Estimated by a model fitted to DFT

wurtzite GaN (space group No. 186), interstitial Cd diffusion, q=+2 by surrogate DFT-r2SCAN → migration barrier 1.05 eV
c-Si, Pt_Si–Feᵢ center by ML-estimated DFT-HSE06 → pairing energy ((Pt_Si-Feᵢ)⁰ formed from Pt_Si⁰ + Feᵢ⁰, isolated defects minus complex) 0.99 eV
monoclinic ZrO₂, F_O–W_Zr center by ML-predicted DFT-HSE06 → pairing energy ((F_O-W_Zr)²⁺ formed from F_O¹⁺ + W_Zr¹⁺, isolated defects minus complex) -0.2 eV
cubic BAs, C_As–Ge_B center by estimated DFT-HSE06 → pairing energy ((C_As-Ge_B)⁰ formed from C_As¹⁻ + Ge_B¹⁺, isolated defects minus complex) 1 eV
SiC (space group P63mc), Ca migration by the vacancy mechanism, 4H, on C's site, paired with a vacancy of C, charge -4 by surrogate DFT-HSE06 → migration barrier 4.24 eV
Hf1 O4 Si1 (space group No. 141), Ba_Si–Nᵢ center by ML-estimated DFT-HSE06 (remark: shallow levels aren't counted) → (2+/1+) level relative to the valence band maximum 1.35 eV
zinc-blende SiGe (space group F-43m), Bi on Ge's site next to interstitial Cu, an ordered alloy by estimated DFT-HSE06 (remark: shallow levels aren't counted) → (2+/0) level relative to the valence band maximum 0.59 eV
Hf1 O4 Zr1 (space group No. 7), C_O–P_Hf center, ordered alloy structure by estimated DFT-HSE06 → pairing energy (Fermi level at the host's own trapped hole's level, isolated defects minus complex) 1.09 eV